Learned estimates of DFT results for real and hypothetical materials (not simulated directly).

| formula | space group | functional | compression modulus [GPa] |
|---|---|---|---|
| Be2NF | P-4m2 | ML-r2SCAN+rVV10 | 159 |
| Ga7Mn2Co | #139 | ML-r2SCAN | 88 |
| FePbBa4Si2O12 | #75 | ML-r2SCAN+U | 89 |
| Ga2ZnSiO6 | #186 | ML-r2SCAN | 196 |
| ScHf3Ti2 | #194 | ML-r2SCAN | 95 |
| Ga2Co4Sc9Si | #123 | ML-r2SCAN | 87 |
| LiNa4Ba14I4F29 | #44 | ML-PBEsol | 40.0 |
| CrBeYSiB2 | #38 | ML-PBEsol | 165 |
| Zr5LiSr6Na3O18 | #12 | ML-r2SCAN | 101 |
| LuFe3Te2 | #194 | ML-r2SCAN | 47.0 |
| Hf3Zr6O | Cmc21 | ML-r2SCAN | 113 |
| Rh4In4HfTb2 | #139 | ML-r2SCAN | 114 |
| BaNiGa | C2/m | ML-r2SCAN | 32.3 |
| KGeTeMoSe4 | #166 | ML-r2SCAN+rVV10 | 31.1 |
| PdB4H4O4·H2O | #31 | ML-r2SCAN+rVV10 | 30.4 |
| NiCaSiH | #129 | ML-r2SCAN | 72 |